ScOBr (scandium oxybromide) (#198), (100) surface plane by ML-r2SCAN+D4 => ionisation energy 7.0 eV
Sr₆CaSn₃N₂ (#65) by ML-r2SCAN meta-GGA => shear modulus 32 GPa